melt-quenched amorphous Ge0.33As0.12Sb0.07Te0.48
functional: ML-r²SCAN+rVV10
remark: a learned potential made the glass
mass per unit volume: 5.46 g/cc